Estimates for ideal, clean interfaces

film of Co2B(101) (I4/mcm) on Bi2O2Se(101) (I4/mmm)
functional: ML-estimated r2SCAN+rVV10
remark: this method failed a lab check: work of separation
work of separation per unit area: 1.27 J/m²

Cmcm TiSi2(010) on Pm-3m SrTl(110)
functional: ML-estimated r2SCAN+rVV10
work of separation per unit area: 1.75 J/m²

film of DyH2(111) (Fm-3m) on SrS2(001) (I4/mcm)
functional: ML-estimated r2SCAN+rVV10
remark: this method failed a lab check: work of separation
work of separation per unit area: 1.77 J/m²

film of Ir4Si5(100) (P21/m) on LiZn(110) (Fd-3m)
functional: ML-estimated r2SCAN+rVV10
work of separation per unit area: 2.47 J/m²

P63/mmc TaS2(0001) on I4/m Ta4N5(100)
functional: ML-estimated r2SCAN+rVV10
work of separation per unit area: 1.56 J/m²

film of In(101) (I4/mmm) on SmRh(110) (Pm-3m)
functional: ML-estimated r2SCAN+rVV10
work of separation per unit area: 1.94 J/m²

film of Mg3Sb2(0001) (P-3m1) on Cs2S3(110) (Cmc21)
functional: ML-estimated r2SCAN+rVV10
work of separation per unit area: 0.52 J/m²

Cmce Ba5Sb4(100) on F-43m CdTe(100)
functional: ML-estimated r2SCAN+rVV10
work of separation per unit area: 1.36 J/m²

film of TiRe(110) (Pm-3m) on HfRu(100) (Pm-3m)
functional: ML-estimated r2SCAN+rVV10
work of separation per unit area: 5.38 J/m²

film of TiSi2(010) (Fddd) on Mo(110) (Im-3m)
functional: ML-estimated r2SCAN+rVV10
work of separation per unit area: 4.24 J/m²

film of LaN(100) (Fm-3m) on LiCl(100) (Fm-3m)
functional: ML-estimated r2SCAN+rVV10
work of separation per unit area: 0.75 J/m²

Co(0001) on LaAlO3(10−14) (rhombohedral perovskite structure)
functional: ML-estimated r2SCAN+rVV10
remark: this method failed a lab check: a work of adhesion's change between two substrates
interface separation energy: 1.36 J/m²